Machine-learning estimates, not calculations

Compound & Theory & Remark & W$_{sep}$ [J/m2] \\
\hline
P4/mmm TaRu(110) on Fm-3m SrTe(100) & estimated r²SCAN+rVV10 & this method failed a lab check: work of separation & 1.2 \\
hexagonal AuSn(0001)/rhombohedral RbNdSe$_{2}$(0001) & estimated r²SCAN+rVV10 & this method failed a lab check: work of separation & 0.7 \\
pyrochlore Lu₂Sn₂O₇(110)/cubic Rb₂PtCl₆(110) & estimated r²SCAN+rVV10 & - & 0.4 \\
cubic Au(100)/rhombohedral GeTe(11-20) & estimated r²SCAN+rVV10 & this method failed a lab check: work of separation & 1.4 \\
hexagonal C(0001)/cubic SrS(100) & estimated r²SCAN+rVV10 & this method failed a lab check: work of separation & 0.3 \\
V(110)/Ca-ended orthorhombic perovskite-type CaTiO$_{3}$(010) interface & estimated r²SCAN+rVV10 & this method failed a lab check: a work of adhesion's change between two substrates & 1.7 \\
Im-3m Cr(110) on Pm-3m LaPd3(100) & estimated r²SCAN+rVV10 & - & 3.9 \\
P42/mnm TaO2(100) on F-43m InAs(111)A & estimated r²SCAN+rVV10 & this method failed a lab check: work of separation & 1.2 \\
Fd-3m LiZn(111) on Fm-3m TaN(100) & estimated r²SCAN+rVV10 & - & 1.5 \\
tetragonal NbGa$_{3}$(001)/cubic HfMo$_{2}$(100) & estimated r²SCAN+rVV10 & - & 4.3 \\
P3112 V6C5(0001) on P63/mmc Sr(0001) & estimated r²SCAN+rVV10 & - & 2.6 \\
hexagonal LaGa$_{2}$(10-11)/cubic VN(100) & estimated r²SCAN+rVV10 & - & 1.6 \\
Fm-3m Ag(111) on I41/amd TbVO4(110) & estimated r²SCAN+rVV10 & this method failed a lab check: work of separation & 0.7 \\
Ir(111) on MoSi-ended Mo3Si(001) (A15 structure) & estimated r²SCAN+rVV10 & this method has passed no lab check, and failed one on pairs that react & 4.8 \\
Rh(001) on Sn-ended Ti2SnC(0001) (211 MAX structure) & estimated r²SCAN+rVV10 & this method has passed no lab check, and failed one on pairs that react & 4.3 \\
P4/mmm MnGa(001) on Fm-3m Th(100) & estimated r²SCAN+rVV10 & - & 2.9 \\
cubic TaIr$_{3}$(110)/hexagonal InGaO$_{3}$(11-20) & estimated r²SCAN+rVV10 & this method failed a lab check: work of separation & 2.9 \\
tetragonal Cu$_{2}$HgSiTe$_{4}$(110)/trigonal Te(10-10) & estimated r²SCAN+rVV10 & - & 0.4 \\
orthorhombic YGe$_{3}$(010)/tetragonal Tb$_{2}$O$_{2}$Te(101) & estimated r²SCAN+rVV10 & this method failed a lab check: work of separation & 1.5 \\
cubic NbN(100)/orthorhombic Cu$_{3}$Ge(001) & estimated r²SCAN+rVV10 & - & 1.7 \\
P63mc KSnAs(10-10) on P-62m SrAs(10-10) & estimated r²SCAN+rVV10 & - & 0.8 \\
orthorhombic Hf$_{3}$AlN(001)/tetragonal YSi$_{2}$(001) & estimated r²SCAN+rVV10 & - & 3 \\
cubic CuS$_{2}$(100)/tetragonal PbClF(001) & estimated r²SCAN+rVV10 & this method failed a lab check: work of separation & 0.5 \\
hexagonal ZrTe(10-11)/tetragonal NiSi$_{3}$P$_{4}$(101) & estimated r²SCAN+rVV10 & this method failed a lab check: work of separation & 2.3 \\
cubic RbAu(110)/tetragonal SnO$_{2}$(100) & estimated r²SCAN+rVV10 & - & 0.8 \\
hexagonal Hf$_{5}$Ge$_{3}$(10-10)/cubic TbMg(100) & estimated r²SCAN+rVV10 & - & 2.9 \\